Estimates for ideal, clean interfaces

We ran surrogate r2SCAN+rVV10 on BaI2(100) covered by Hf(0001) (remark: this method failed a lab check: work of separation) and found that its work of separation is 0.89 J/m².